# Machine-learning estimates for known or invented materials (not calculations)

Formula & Symmetry & Case & Method & Remark & Result \\
\hline
film of VPt on AlN(0001) & - & - & ML-r2SCAN with HSE06 band edges & this method failed a lab check & electron barrier 3.23 eV \\
In2GaTe3 & Imm2 & (011) surface & ML-DFT (r2SCAN) & - & surface energy 0.22 J/m2 \\
Sr2MgIn2N4 & C2/c & - & ML-r2SCANh & - & formation energy -0.50 eV/atom \\
AlAs$_{1-x}$P$_x$ (x = 0.9375)/In$_x$Ga$_{1-x}$P (x = 0.375) heterostructure on Zn$_{0.6875}$Cd$_{0.3125}$Se(110) & - & - & ML-HSE06 with spin–orbit coupling & this method failed a lab check & hole barrier from the first layer into the second -0.42 eV \\
Ir$_2$GaNi$_2$ & Cmcm, orthorhombic & (0 0 1) surface & ML-DFT (r2SCAN) & - & work function 4.85 eV \\
Fm-3m Cu(100) on R-3 ZnPdF6(01-12) & - & - & ML-r2SCAN+rVV10 with HSE06 band edges & this method failed a lab check & electron barrier 0.69 eV \\
ZnNiDy & P$\bar{4}$, tetragonal & - & ML-DFT (r2SCAN) & - & shear modulus 28.4 GPa \\
Cd$_2$CN$_2$F$_2$ & C2/m, monoclinic & - & ML-DFT (r2SCAN) & - & mean electron effective mass 0.50 m_e \\
Nb$_3$ZrN$_4$ & Pm$\bar{3}$m, cubic & (2 1 1) surface & ML-DFT (r2SCAN) & - & work function 3.40 eV \\
amorphous Ge78Te22 oxide & - & - & ML-r2SCAN+rVV10 & a learned potential made the glass & formation energy -1.57 eV/atom \\
Ni$_9$Co$_6$Ca$_5$B$_4$ & P6$_3$/mmc, hexagonal & - & ML-DFT (r2SCAN) & - & shear modulus 62 GPa \\
GaNaH$_3$BP$_2$O$_{10}$ & C2/c, monoclinic & (0 1 0) surface, from the bulk band edges & ML-DFT (r2SCAN) & - & ionization energy 7.78 eV \\